compound  space group  functional  bulk modulus K [GPa]
BaTe2O7  P212121  ML-r2SCAN+U  71